Within ML-HSE06 + spin-orbit coupling, the GaAs–Al<sub>0.0625</sub>Ga<sub>0.9375</sub>As<sub>0.75</sub>Sb<sub>0.25</sub> heterointerface, coherently strained to (001)-oriented GaAs (remark: this method failed a lab check) is found to have a CBM of Al<sub>0.0625</sub>Ga<sub>0.9375</sub>As<sub>0.75</sub>Sb<sub>0.25</sub> relative to GaAs of 0.08 eV.